To the reader: each result here is what a machine-learned model estimates the named functional would give, not a calculation or measurement. Some random noise has been added.

[ML-predicted r2SCAN+rVV10] The relaxed work of separation for an interface holding an amount of N equivalent to 0.64 ML between Mo(110) and HfO2(100) (polar orthorhombic hafnia structure) (remark: this method failed a lab check: a work of adhesion's change between two substrates) is 1.8 J/m².
Entry for Ag occupying one Si site adjacent to Bi at a site normally held by Si in Si: ML-predicted HSE06 neutral-state binding energy = 1.5 eV.
Applied to a single Sb atom replacing S as a nearest neighbour of the Mo adatom in monolayer MoS2, ML-predicted HSE06 gives the neutral-state binding energy as 1.2 eV.
Evaluating the relaxed work of separation for HfO2(-111) (baddeleyite structure) covered first with Cl at a dose of 9.2e14 cm^-2 and then with Cr(110) (remark: not checked against measurements) with ML-predicted r2SCAN gives 0.1 J/m2.
